# Neural-network predictions for possibly hypothetical materials

ML-r2SCAN predicts that an isolated Ag solute atom in fcc Pd has a ΔH_sol (elemental solute reference) of -0.01 eV.
ML-r²SCAN+rVV10 with HSE06 band edges gives tetragonal LaOBr(001)/rhombohedral LaCuO2(11-20) a hole barrier from LaOBr into LaCuO2 of -3.02 eV.
ML-r²SCAN+rVV10 gives monolayer PbI2 on Pt(111) an unrelaxed work of separation W_sep of 0.57 J/m².
ML-r2SCAN gives SrNiGe [Pnma] a resistivity ρ at 300 K of 71 micro-ohm cm.
ML-r²SCAN+rVV10 with HSE06 band edges predicts that Sr(111) on Na2O(110) (antifluorite structure) has an n-type SBH of 0.08 eV.
ML-HSE06 + spin-orbit coupling gives Al0.0625Ga0.9375N/In0.1875Al0.5Ga0.3125N, (0001) orientation, at the in-plane lattice constant of Al0.1875Ga0.8125N (remark: this method failed a lab check) an electron barrier from Al0.0625Ga0.9375N into In0.1875Al0.5Ga0.3125N of -0.07 eV.
ML-r2SCAN predicts that the (211) Tc4WGe3 surface [I4/mcm] has an electron work function of 4.60 eV.
ML-r2SCAN gives ordered ScTi1.5Hf0.5 [R-3m] a shear modulus of 42.8 GPa.
ML-r²SCAN+D3 gives gallium-arsenic-tellurium glass (18 at.% Ga, 19 at.% As and 63 at.% Te) (remark: a learned potential made the glass) a ΔE_form of -0.07 eV per atom.
ML-r²SCAN+rVV10 predicts that the interface between V(110) and Mo2C(101) (ζ-Fe2N structure) (remark: this method failed a lab check) has a work of separation of 5.22 J/m².
ML-r²SCAN+rVV10 with HSE06 band edges gives Tl(0001) on LaInO3(100) (orthorhombic perovskite structure) an n-type SBH of 1.33 eV.
ML-r2SCAN gives Ni with Sb in solid solution (600 K) a Gibbs energy of GB segregation of -0.74 eV.